{"formula": "Si0.75Ge0.25/Si0.3125Ge0.6875 on Si(001)", "xc": "ML-HSE06 + SOC", "remark": "this method failed a lab check", "electron barrier from the first layer into the second [eV]": 0.2}
{"formula": "Cs2BaThS4", "sg": "P-43m", "xc": "ML-HSE06", "predicted band gap [eV]": 3.4}
{"formula": "HfZr2NbN", "sg": "P4/mmm", "xc": "ML-r2SCAN", "formation energy [eV per atom]": -0.8}
{"formula": "glassy Se35As23Te21Sb11Si10", "xc": "ML-HSE06", "remark": "a learned potential made the glass", "predicted gap without tail states [eV]": 1.9}
{"formula": "BaZnTe2O8", "sg": "P-3m1", "case": "(01-12) face, from the bulk band edges", "xc": "ML-HSE06", "ionization potential [eV]": 8.7}
{"formula": "ML Bi2Te3 contacted by TaSe2", "xc": "ML-r2SCAN+rVV10 with HSE06 band edges", "remark": "this method failed a lab check", "electron barrier [eV]": 0.3}
{"formula": "SrCo2O4", "sg": "Pmmn", "case": "(011) surface, from the bulk band edges", "xc": "ML-r2SCAN+rVV10", "ionization potential [eV]": 5.0}
{"formula": "amorphous SiO2/HfO2 with an oxide layer of 50% Ca and 50% Na", "xc": "ML-r2SCAN", "remark": "a learned potential made the glass; this method failed a lab check; the HfO2 is largely crystalline", "threshold shift [V]": -1.26}
{"formula": "Nb2AlC deposited on Ge(100)", "xc": "ML-r2SCAN with HSE06 band edges", "remark": "this method failed a lab check", "electron barrier [eV]": 0.4}
{"formula": "film of CoAsS(100) (Pca2_1) on CuBSe2(101) (I-42d)", "xc": "ML-r2SCAN+rVV10 with HSE06 band edges", "valence offset (film less substrate) [eV]": -0.5}
{"formula": "LaSc3Ag4Se4S4", "sg": "Pc", "xc": "ML-HSE06", "predicted band gap [eV]": 2.0}
{"formula": "MgY deposited on β-Ga2O3(001)", "xc": "ML-r2SCAN with HSE06 band edges", "remark": "this method failed a lab check", "electron barrier [eV]": -0.1}
{"formula": "glassy Y2O3-SiO2 (49.3 mol% Y2O3, balance SiO2)", "xc": "an ML model of a learned potential", "density [g/cm³]": 4.4}
{"formula": "LuPt2Tl", "sg": "Fm-3m", "case": "(2 1 0) face", "xc": "ML-RPBE", "adsorption energy of O by RPBE [eV]": -0.1}
{"formula": "SrCa2Al3SnGe2H3", "sg": "P-1", "xc": "ML-HSE06", "predicted band gap [eV]": 0.6}
{"formula": "AlAsP (P content 31.25%)–GaP heterointerface on a (001) GaAs substrate", "xc": "ML-HSE06 + SOC", "remark": "this method failed a lab check", "electron barrier from the first layer into the second [eV]": 0.1}
{"formula": "La6C2N", "sg": "C2/m", "case": "(0 4 1) face", "xc": "ML-RPBE", "adsorption energy of O by RPBE [eV]": -2.9}
{"formula": "AlCrUO6", "sg": "P-31c", "xc": "ML-HSE06", "electronic permittivity": 4.9}
{"formula": "Mn3Mg2Zn", "sg": "P-3m1", "case": "(10-10) face", "xc": "ML-r2SCAN", "work function [eV]": 3.7}
{"formula": "BaCdTl3", "sg": "I4mm", "case": "(1 0 5) face", "xc": "ML-r2SCAN", "work function [eV]": 3.3}
{"formula": "glassy Ta2O5-HfO2-SiO2 (36.6 mol% SiO2 and 22 mol% Ta2O5, balance HfO2)", "xc": "ML-r2SCAN with HSE06's shift", "remark": "a learned potential made the glass; this method failed a lab check", "predicted Tauc gap [eV]": 5.1}
{"formula": "LiCu6In3As2O12", "sg": "P-31m", "xc": "ML-r2SCAN", "shear modulus [GPa]": 41}
{"formula": "cesium octahydrotriborate", "sg": "Cmcm", "xc": "ML-HSE06", "predicted band gap [eV]": 7.0}
{"formula": "glassy Sc2O3-HfO2 (34.2 mol% Sc2O3, balance HfO2)", "xc": "ML-r2SCAN", "remark": "a learned potential made the glass", "static dielectric constant": 20}